Estimated by a model fitted to DFT

| compound | system | theory | remark | E(-/0) - E_VBM [eV] |
|---|---|---|---|---|
| 3C-gallium monophosphide | W_Ga-Mg_Ga associate | surrogate HSE06 | shallow levels aren't counted | 1.77 |